Estimates for ideal, clean interfaces

- R-3 Mo3Te4(01-12) on Fm-3m DyH2(110): estimated r2SCAN+rVV10 work of separation 1.33 J/m2
- Fm-3m PaAs(100) on P-62m SrAs(10-10): estimated r2SCAN+rVV10 (remark: this method failed a lab check: work of separation) work of separation 1.23 J/m2
- hexagonal TaB₂(101̄1) grown on NaCl-type GdSb(100): estimated r2SCAN+rVV10 work of separation 1.88 J/m2
- P-4m2 InGaAs2(100) [zincblende (110)] on P63/mmc WSe2(0001): estimated r2SCAN+rVV10 work of separation 0.3 J/m2
- R-3m Bi(0001) on R-3m NaYS2(0001): estimated r2SCAN+rVV10 (remark: this method failed a lab check: work of separation) work of separation 0.31 J/m2
- orthorhombic BaPd(010) grown on tetragonal VNi₃(101): estimated r2SCAN+rVV10 work of separation 2.31 J/m2
- Fe(110) in contact with Mo-ended MoB₂(0001): estimated r2SCAN+rVV10 (remark: this method has passed no lab check, and failed one on pairs that react) work of separation 5.14 J/m2
- Mo(110) in contact with Mo₂N(100): estimated r2SCAN+rVV10 (remark: this method has passed no lab check, and failed one on pairs that react) work of separation 4.44 J/m2
- Fm-3m Rh(111) on Fm-3m YPo(100): estimated r2SCAN+rVV10 work of separation 2.69 J/m2
- P-3m1 MgO2H2(0001) on Fm-3m Li2Se(111): estimated r2SCAN+rVV10 work of separation 0.42 J/m2
- α-Co₂Si(100) grown on cubic antiperovskite K₃OI(110): estimated r2SCAN+rVV10 (remark: this method failed a lab check: work of separation) work of separation 0.81 J/m2
- trigonal Ta₂C(011̄1) grown on trigonal Ti₂O(011̄1): estimated r2SCAN+rVV10 work of separation 4.59 J/m2
- cubic ZrIr₃(110) grown on orthorhombic Sb₂Se₃(101): estimated r2SCAN+rVV10 (remark: this method failed a lab check: work of separation) work of separation 2.87 J/m2
- Hf(0001) in contact with SrO(110): estimated r2SCAN+rVV10 (remark: this method failed a lab check: a work of adhesion's change between two substrates) work of separation 2.33 J/m2
- C49 ZrSi₂(010) grown on hexagonal Be(0001): estimated r2SCAN+rVV10 work of separation 3.07 J/m2
- cubic Mo₃Si(110) grown on delafossite PtCoO₂(011̄2): estimated r2SCAN+rVV10 work of separation 3.24 J/m2
- Pm-3m LuMg(100) on Fm-3m LiCl(100): estimated r2SCAN+rVV10 (remark: this method failed a lab check: work of separation) work of separation 0.87 J/m2
- Zr(0001) in contact with N-ended Ti₃AlN(001): estimated r2SCAN+rVV10 (remark: this method has passed no lab check, and failed one on pairs that react) work of separation 3.61 J/m2
- cubic InAs(111)A grown on SiO₂(101) [I4̄2d]: estimated r2SCAN+rVV10 work of separation 1.45 J/m2
- Pd(111) in contact with Mo₂N(001): estimated r2SCAN+rVV10 (remark: this method has passed no lab check, and failed one on pairs that react) work of separation 3.77 J/m2
- P63/mmc TiSe(10-10) on I4/mcm Hf2Si(001): estimated r2SCAN+rVV10 work of separation 2.72 J/m2
- Pnnm CrB4(101) on Pm-3m TmTl(110): estimated r2SCAN+rVV10 work of separation 2.81 J/m2
- R-3m Y2C(0001) on Pm-3m TmAu(111): estimated r2SCAN+rVV10 work of separation 2.24 J/m2
- orthorhombic MoO₃(100) grown on trigonal SnS₂(0001): estimated r2SCAN+rVV10 work of separation 0.15 J/m2